- amorphous silicon-arsenic-tellurium-selenium (26 at.% Si, 19 at.% As, 36 at.% Te and 19 at.% Se): an ML model of a learned potential volumetric mass density 4.08 g/cm^3
- monoclinic ZrTe3 (zirconium tritelluride) in #11, (10-2) surface: ML-vdW-DF-cx WF 4.86 eV
- Ce4EuNi26P18 in Pmn21: ML-DFT-r2SCAN compression modulus 164 GPa
- tetragonal ZnNiGeO4(110) surface in #91, from the bulk band edges: ML-DFT-HSE06 valence band maximum below the vacuum level 7.18 eV
- orthorhombic GdMoC2 in #62: ML-DFT-r2SCAN plasma frequency 3.00 eV
- tetragonal Hf5N4(001) surface in #87: ML-RPBE RPBE-calculated adsorption energy E_ads for CO -2.99 eV
- Sn(100)/Pd2Si(11−21) interface: ML-r²SCAN+rVV10 (remark: this method failed a lab check) work of interfacial separation per unit area 1.82 J/m2
- Cu10ZnFe4Sn5S20 in I-42m: ML-r²SCAN and r²SCAN+rVV10 electronic part of the relative permittivity (εel) 10.5
- Na2PdCo2S6 in C2/m: ML-DFT-r2SCAN formation energy -0.69 eV atom⁻¹
- monoclinic CsAgTe2 in #12: ML-r²SCAN+rVV10 compression modulus 19.8 GPa
- Ru(0001) on AlPO4(10−12) (berlinite structure): ML-r²SCAN+rVV10 (remark: this method failed a lab check) work of interfacial separation per unit area 1.01 J/m2
- tetragonal LuAl3 in #124: ML-DFT-r2SCAN bulk resistivity at room temperature 9.9 micro-ohm cm
- orthorhombic Sr3MgSi2O8 (tristrontium magnesium disilicate) in #19: ML-DFT-r2SCAN (remark: without LO-TO splitting) ω_max(Γ) 1005 1/cm
- monolayer antimonene on Os(10-10): ML-r²SCAN+rVV10 with HSE06 band edges (remark: this method failed a lab check) barrier height ΦBn 1.01 eV
- Ge(110)–LaSe interface: ML-DFT-r2SCAN interfacial energy σ 0.64 J/m2
- Al0.875In0.125P/In0.125Al0.3125Ga0.5625As0.75P0.25 heterostructure, coherently strained to (001)-oriented GaAs: ML-HSE06 with spin–orbit coupling (remark: this method failed a lab check) VBM of In0.125Al0.875P relative to In0.125Al0.3125Ga0.5625As0.75P0.25 -0.61 eV
- ZnTe0.5625S0.4375/Mg0.9375Cd0.0625Se heterostructure, coherently strained to (110)-oriented In0.25Ga0.75As: ML-HSE06 with spin–orbit coupling (remark: this method failed a lab check) CBM of Cd0.0625Mg0.9375Se relative to ZnS0.4375Te0.5625 0.05 eV
- orthorhombic MgFe6Al6(001) surface in #71: ML-DFT-r2SCAN surface formation energy 1.85 J/m2
- triclinic Ba5O2(OsO3)(OsO4) in #1, (100) surface: ML-DFT-r2SCAN surface formation energy 0.60 J/m2
- P5N5Br10 in P-1: ML-r²SCAN+rVV10 formation energy -0.37 eV atom⁻¹
- rhombohedral SrSnB2S6 in #148: ML-DFT-r2SCAN formation energy -0.87 eV atom⁻¹
- amorphous Al32.4Ga7.6O60: ML-r²SCAN+rVV10 (remark: a learned potential made the glass) formation energy E_f -2.98 eV atom⁻¹
- monoclinic NaCr5Se8(31-2) surface in #12: ML-DFT-r2SCAN surface formation energy 0.49 J/m2
- orthorhombic Ta2V3Co6(081) surface in #65: ML-DFT-r2SCAN surface formation energy 2.76 J/m2
- orthorhombic Ba3SiO(001) surface in #62, from the bulk band edges: ML-DFT-HSE06 valence band maximum below the vacuum level 1.78 eV
- amorphous Al31.5La9.9O51.6N7: ML-r²SCAN with HSE06's shift (remark: a learned potential made the glass; this method failed a lab check) estimated Eg (Tauc) 5.07 eV
- TiAl(101)/Ca-terminated CaZrO3(010) interface: ML-r²SCAN+rVV10 with HSE06 band edges barrier height ΦBn 1.00 eV
- MnPt(110) contact on hexagonal CdS(11-20): ML-r²SCAN+rVV10 with HSE06 band edges (remark: this method failed a lab check) barrier height ΦBn 0.10 eV
- LaCuOSe(100) on an Y3TaO7(100) substrate: ML-r²SCAN+rVV10 with HSE06 band edges VBM of LaCuOSe relative to Y3TaO7 2.53 eV
- Pm-3m TbMg(110) on P21/c La2Si2O7(001): ML-r²SCAN+rVV10 (remark: this method failed a lab check) interface separation energy 1.53 J/m2
- monoclinic Hf2Mg2C3 in #12: ML-DFT-r2SCAN compression modulus 142 GPa
- tetragonal Zr4HfGe in #124: ML-DFT-r2SCAN plasma frequency 2.87 eV